Output of a DFT surrogate for real and hypothetical materials

ML-HSE06 + spin-orbit coupling predicts that the Al0.125Ga0.875As0.875Sb0.125–InxAl1−xAs (x = 0.75) heterointerface, pseudomorphic on InP(001) (remark: this method failed a lab check) has an electron barrier from the first layer into the second of -0.14 eV.
ML-r2SCAN meta-GGA predicts that Ce2Dy3Si4 (Pnma) has a formation energy of -0.80 eV per atom.
ML-r2SCAN meta-GGA predicts that Al12Co5Ni10Y8 (R3) has a plasma frequency of 1.80 eV.
ML-HSE06 hybrid DFT gives the (010) facet of C8H10BaN4O8 (P-1) (from the bulk band edges) an ionization potential of 6.89 eV.
ML-r2SCAN+rVV10 predicts that Cs2TiSe4 (Fmmm) has a mean electron effective mass of 1.88 electron masses.
ML-r2SCAN, quasi-harmonic to first order gives potassium niobate (P-1) a mean linear thermal expansion at 300 K by r2SCAN of 16.0 10⁻⁶/K.
ML-r2SCAN meta-GGA gives In20La9Ni2Y (P4/mmm) a shear modulus of 32.8 GPa.
ML-r2SCAN with HSE06 band edges predicts that silicon(110) covered by lanthanum monosulfide, with segregated Hf (remark: this method failed a lab check) has an electron barrier of 0.55 eV.